Estimates, from a fitted model

ML-estimated melting temperature (C3H5Nd2OBr): 930 K
ML-estimated melting temperature (Yb2Al): 1200 K